| Compound | Symmetry | Functional | ε(0) |
|---|---|---|---|
| LiBO2 | C2/m | ML-r²SCAN | 5.42 |
| CuAs2P2O11 | P41 | ML-r²SCAN | 8.3 |
| SrAgScSe3 | Pnma | ML-r²SCAN | 18.3 |
| trigonal GaGeSe | P3m1 | ML-r2SCAN and r2SCAN+rVV10 | 10.6 |
| orthorhombic YFeO₃ | Pnma | ML-r2SCAN+U and HSE06 | 23.9 |
| hexagonal GaAlSi₂As₂ | P6₃mc | ML-r2SCAN and r2SCAN+rVV10 | 11.2 |
| rhombohedral PdSiF₆ | R3̄ | ML-r²SCAN | 4.93 |
| orthorhombic Na₂TiTeO₆ | Pmn2₁ | ML-r²SCAN | 24.3 |
| orthorhombic Al₄Ga₂Ni₅O₁₄ | Pmma | ML-r²SCAN | 9.4 |
| orthorhombic Ti₃O₃N₂ | Cmcm | ML-r²SCAN | 40.5 |
| rhombohedral Li₃Sc₃ZrSe₈ | R3̄m | ML-r2SCAN and r2SCAN+rVV10 | 24.7 |
| monoclinic SrLaCaTaO₆ | Pc | ML-r²SCAN | 25.6 |
| tetragonal CuGa₅S₈ | P4̄ | ML-r2SCANh | 8.7 |
| orthorhombic Ba₃Sn₂O₇ | Cmmm | ML-r2SCAN and r2SCAN+rVV10 | 17.8 |
| La6AlV2InS14 | P63 | ML-r2SCAN+rVV10 and HSE06 | 15.5 |
| monoclinic KCrW₂O₈ | C2/c | ML-r2SCAN+U and HSE06 | 11.7 |
| cubic LuNiAs | F4̄3m | ML-r2SCAN and r2SCAN+rVV10 | 20.7 |
| orthorhombic LaBiGeO₅ | Fdd2 | ML-r²SCAN | 22.7 |
| trigonal W₅TeO₁₈ | P3̄ | ML-r2SCAN, with HSE06's ε∞ | 55.5 |
| tetragonal TcAg₂TeBr₈ | P4/mmm | ML-r2SCANh | 10.6 |
| monoclinic KLiMgSi₂O₆ | Pm | ML-r²SCAN | 6.32 |
| tetragonal K₂LiNiF₆ | I4/mmm | ML-r2SCAN+U and HSE06 | 6.7 |
| rhombohedral SrSn(FeO₃)₂ | R3̄ | ML-r²SCAN | 12.9 |
| Cu2CoScO5 | P-1 | ML-r2SCAN+U and HSE06 | 14.3 |
| rhombohedral ordered Mg₀.₅Cd₀.₅Te | R3m | ML-r2SCANh | 8.5 |
| orthorhombic Li₂MgSiSeS₃ | Pmn2₁ | ML-r2SCANh | 6.31 |
| orthorhombic CaAl₂Se₄ | Cccm | ML-r²SCAN | 10.6 |
| Sr₅(AsO₄)₃F apatite | - | ML-r²SCAN | 9.6 |
| orthorhombic Zn₂Si₅N₈ | Pmn2₁ | ML-r²SCAN | 8.4 |
| Na4YSb3Se8 | R-3m | ML-r2SCAN and PBEsol+U | 82 |
| orthorhombic SnGe₂O₆ | Pbcn | ML-r²SCAN | 12.9 |
| monoclinic ordered HfSe₁.₅S₀.₅ | Pm | ML-r2SCAN and r2SCAN+rVV10 | 25.4 |